Rough figures, taken from calculations and perturbed at random

The nearest-neighbour configuration of the O vacancy and the As_Si substitutional defect in α-quartz SiO2 was studied in approximate HSE06 (remark: the host may rearrange around As_Si–v_O(+2); As_Si–v_O(+2) may not be converged), where its binding energy of the pair in charge state +2 equals 1.6 eV.

Within approximate HSE06, the Mg_Ga-Sn_Ga pair in β-Ga2O3 is found to have a binding energy associated with Mg_Ga(-1) + Sn_Ga(+1) → Mg_Ga–Sn_Ga(0) of 0.12 eV.

Within approximate HSE06, a single Ti atom replacing Al directly beside C occupying one Al site in α-Al2O3 is found to have a binding energy (positive if they attract) (C_Al(+1) + Ti_Al(+1) → C_Al–Ti_Al(+2)) of 0.43 eV.

The Mn_Ga-Zn_Ga pair in wurtzite GaN was studied in approximate HSE06, where its binding energy (Fermi level at the valence band's top) equals 0.81 eV.

Within approximate HSE06, Sn at a site normally held by Hf and a single S atom replacing O on neighbouring sites in monoclinic HfO2 (remark: a level of S_O–Sn_Hf may be missing) is found to have a binding energy of the pair in charge state +2 of 0.57 eV.

Si at a site normally held by B as a nearest neighbour of a single N vacancy in cubic BN was studied in approximate HSE06 (remark: v_N can rearrange into a lower defect), where its binding energy (positive if they attract) (Si_B(+1) + v_N(-1) → Si_B–v_N(0)) equals 3.99 eV.

Li on Al's site next to Zn on Al's site in wurtzite AlN was studied in approximate HSE06, where its energy lowering upon pairing, Li_Al(0) + Zn_Al(-1) → Li_Al–Zn_Al(-1) equals 0.4 eV.